Estimated by a model fitted to DFT

2H-AlN, B on Al's site next to interstitial Cr by ML-HSE06 → complex binding energy with E_F at mid-gap 0.99 eV